GeP₄SnZn₂ (space group I4̄), Sn_Zn defect, optimal growth conditions for forming the defect by ML-r2SCAN with HSE06 band edges (remark: further charges may be stable) => formation energy with Fermi level at valence band top (charge +1) 0.59 eV
CaGa₂Se₄ (calcium gallium selenide) (space group Fddd), Se_Ga defect, optimal growth conditions for forming the defect by ML-r2SCAN with HSE06 band edges (remark: further charges may be stable) => formation energy with Fermi level at valence band top (charge +1) 0.55 eV
CaAgSb (calcium silver antimonide) (space group Pnma), Se_Sb defect, optimal growth conditions for forming the defect by ML-r2SCAN with HSE06 band edges (remark: further charges may be stable) => formation energy with Fermi level at valence band top (charge +1) 1.40 eV
Cu₂Ga₂S₃Se (space group C2), Mg_Cu defect, optimal growth conditions for forming the defect by ML-r2SCAN with HSE06 band edges (remark: further charges may be stable) => formation energy with Fermi level at valence band top (charge +1) -0.34 eV
BeZnC (space group F-43m), C vacancy, in the growth that favours it most by ML-r2SCAN with HSE06 band edges (remark: further charges may be stable) => formation energy with Fermi level at valence band top (charge +1) 1.93 eV
Be₃Mn₆Ru₂S₉Se₄ (space group Imm2), Al_Be defect, optimal growth conditions for forming the defect by ML-r2SCAN with HSE06 band edges (remark: further charges may be stable) => formation energy with Fermi level at valence band top (charge +1) -0.48 eV
Mg₂BeO₃ (magnesium beryllium oxide) (space group P6̄2m), F_O defect, optimal growth conditions for forming the defect by ML-r2SCAN with HSE06 band edges (remark: further charges may be stable) => formation energy with Fermi level at valence band top (charge +1) -3.39 eV
Fe₂WO₆ (iron tungsten oxide) (space group P4₂/mnm), Cl_O defect, optimal growth conditions for forming the defect by ML-r2SCAN with HSE06 band edges (remark: further charges may be stable) => formation energy with Fermi level at valence band top (charge +1) -0.15 eV
Cd₂SeTe (space group P4̄m2), N_Te defect, optimal growth conditions for forming the defect by ML-r2SCAN+rVV10 with HSE06 band edges (remark: further charges may be stable) => formation energy with Fermi level at valence band top (charge +1) 4.12 eV
La₂Ti₂O₇ (lanthanum titanium oxide) (space group Fd3̄m), V_Ti defect, optimal growth conditions for forming the defect by ML-r2SCAN with HSE06 band edges (remark: further charges may be stable) => formation energy with Fermi level at valence band top (charge +1) 3.81 eV
K₂NiO₁₂Si₅ (space group P2/c), V_O defect, optimal growth conditions for forming the defect by ML-r2SCAN with HSE06 band edges (remark: further charges may be stable) => formation energy with Fermi level at valence band top (charge +1) -0.44 eV
Mg4Te3Se (space group P-43m), Li on Mg's site, in the growth that favours it most by ML-r2SCAN+rVV10 with HSE06 band edges (remark: further charges may be stable) => formation energy with Fermi level at valence band top (charge +1) 1.01 eV
BaTaF₇ (barium tantalum fluoride) (space group Pa3̄), S_F defect, optimal growth conditions for forming the defect by ML-r2SCAN with HSE06 band edges (remark: further charges may be stable) => formation energy with Fermi level at valence band top (charge +1) -1.18 eV
AgBi₂AlS₅ (silver bismuth aluminum sulfide) (space group Cmc2₁), Ni_Al defect, optimal growth conditions for forming the defect by ML-r2SCAN with HSE06 band edges (remark: further charges may be stable) => formation energy with Fermi level at valence band top (charge +1) 0.72 eV
Sr2SnS4 (space group Ama2), Gd on Sr's site, in the growth that favours it most by ML-r2SCAN+rVV10 with HSE06 band edges (remark: further charges may be stable) => formation energy with Fermi level at valence band top (charge +1) -1.52 eV
Bi₂ZnZrO₆ (bismuth zinc zirconium oxide) (space group R3), F_O defect, optimal growth conditions for forming the defect by ML-r2SCAN with HSE06 band edges (remark: further charges may be stable) => formation energy with Fermi level at valence band top (charge +1) -2.10 eV